Surrogate-model predictions

1. Mg(0001) on top of molybdenum disilicide-structured WSi₂(101): estimated r²SCAN+rVV10 (remark: this method has passed no lab check, and failed one on pairs that react) work of separation 2.09 J/m²
2. I4/mcm Co2B(101) on P-3m1 CaZn2P2(10-11): estimated r²SCAN+rVV10 (remark: this method failed a lab check: work of separation) work of separation 2.17 J/m²
3. MnAs(101̄0) on a Co₃O₄(100) substrate: estimated r²SCAN+rVV10 (remark: this method failed a lab check: work of separation) work of separation 2.36 J/m²
4. Cu(111) on an OsSb₂(010) substrate: estimated r²SCAN+rVV10 (remark: this method failed a lab check: work of separation) work of separation 1.94 J/m²
5. Th(100) on an AgInSe₂(103) substrate: estimated r²SCAN+rVV10 (remark: this method failed a lab check: work of separation) work of separation 2.45 J/m²
6. FePt(001) on a Zr₅Te₆(101̄1) substrate: estimated r²SCAN+rVV10 work of separation 2.24 J/m²
7. Y₄C₅(100) on a TiO₂(112) (I4₁/amd) substrate: estimated r²SCAN+rVV10 (remark: this method failed a lab check: work of separation) work of separation 1.58 J/m²
8. Pr(0001) on a Si(111) substrate: estimated r²SCAN+rVV10 (remark: this method failed a lab check: work of separation) work of separation 3.23 J/m²